formula & theory & grain boundary segregation free energy [eV] \\
\hline
Mg in Ti at 600 K & ML-DFT-r2SCAN & -0.17 \\
C-doped Pd at 850 K & ML-DFT-r2SCAN & -0.21 \\
Li in Rh at 650 K & ML-DFT-r2SCAN & -0.27 \\
F-doped Ag at 750 K & ML-DFT-r2SCAN & -0.59 \\
Mn-doped Cu at 850 K & ML-DFT-r2SCAN & -0.23 \\
Cr-doped Ag at 600 K & ML-DFT-r2SCAN & -0.04 \\
Na-doped Pd at 500 K & ML-DFT-r2SCAN & -0.26 \\
Hf in Ta at 650 K & ML-DFT-r2SCAN & -0.45 \\
Cd-doped Pt at 600 K & ML-DFT-r2SCAN & -0.20 \\
V in Ta at 700 K & ML-DFT-r2SCAN & -0.35 \\
Nb-doped Ru at 500 K & ML-DFT-r2SCAN & -0.33 \\
Li-doped Cu at 500 K & ML-DFT-r2SCAN & -0.25 \\
Sn-doped Ti at 900 K & ML-DFT-r2SCAN & -0.23 \\
Pt-doped Al at 400 K & ML-DFT-r2SCAN & -0.58 \\
Te-doped Pt at 750 K & ML-DFT-r2SCAN & -0.72 \\
Au-doped Al at 800 K & ML-DFT-r2SCAN & -0.43 \\